Estimates, from a fitted model

Columns: ML-estimated formation enthalpy [eV atom⁻¹]; ML-estimated incompressibility [GPa]; ML-estimated volume per atom V₀ [Å³]; ML-estimated Debye temperature [K]
HfCo$_3$: -0.31, 179, 12.90, 320
LiNbAl$_5$: -0.32, 98, 16.09, 580
Al$_2$W$_3$S$_{12}$: -0.66, 15.1, 25.8, 190
LiLuO$_2$ [P4$_1$2$_1$2]: -3.24, 112, 12.21, 420
SrNiSeS: -1.30, 49.3, 21.4, 270
NaIO$_2$: -1.03, 30.1, 17.27, 220
CrPdNi$_6$: -0.02, 192, 11.66, 430
Fe$_{0.61}$Ti$_{1.39}$O$_3$: -2.83, 167, 11.15, 570
Ti2SnO6: -2.82, 205, 10.91, 680
Ge$_{0.75}$Ti$_{0.25}$O$_2$: -2.26, 207, 9.94, 710
Ho$_{0.15}$Yb$_{0.85}$In [Pm$\bar{3}$m]: -0.55, 47.1, 27.6, 180
KGaS$_2$: -1.26, 31.5, 24.9, 250
Rb$_3$Ti$_2$: 0.21, 7.9, 50.3, 110
EuIn$_2$Cl$_8$: -1.74, 20.3, 27.8, 170
Rb$_6$Si$_2$S$_7$: -1.38, 18.8, 30.4, 180
Hf$_2$N$_2$O: -2.47, 213, 12.50, 400
Zn$_{0.48}$Co$_{0.52}$S [P6$_3$mc]: -0.72, 68, 18.76, 310
Ti0.93Al0.07: -0.08, 105, 17.33, 410
TaRu$_2$: -0.21, 285, 15.00, 340
Rb$_2$La$_2$HfCl$_{12}$: -2.50, 19.5, 29.2, 180
Nd$_3$Al$_5$Se$_{12}$: -1.51, 49.7, 25.1, 250
TeBr2 [C2/m]: -0.33, 14.3, 33.6, 130
MnGa2Re2S11: -0.59, 31.7, 22.7, 240
Mn$_2$GeO$_5$: -2.00, 130, 10.99, 500